Surrogate-model predictions

- monoclinic HfO$_2$ (P2$_1$/c), Hf vacancy adjacent to a substitutional N impurity at the O site (VHf–NO): estimated HSE06 (remark: shallow levels aren't counted) E$_c$ − ε(3+/+) 3.76 eV